Surrogate-model predictions

## NbN(10-11) [P-6m2]/OsP2(001) [Pnnm] interface
ML-predicted r2SCAN+rVV10 results
remark: this method failed a lab check: work of separation
W_sep: 3.6 J m-2

## RuO2(100) [P42/mnm]/BaMgF4(010) [Cmc21] interface
ML-predicted r2SCAN+rVV10 results
remark: this method failed a lab check: work of separation
W_sep: 0.4 J m-2